Calculated results with some random noise added

With approximate HSE06, we obtain for B on Si's site next to a vacancy of Si in diamond cubic Si (Fd-3m) a binding energy (positive if they attract) (B_Si(-1) + v_Si(0) → B_Si–v_Si(-1)) of 0.06 eV.